Rough figures, taken from calculations and perturbed at random

approximate hybrid DFT (HSE06) predicts that the Cuᵢ–Lu_{Hf} center in monoclinic HfO₂ (P2₁/c) has a binding energy of the complex (energy released on pairing) for Lu_{Hf}¹⁻ + Cuᵢ³⁺ -> (Lu_{Hf}–Cuᵢ)²⁺ of 0.68 eV.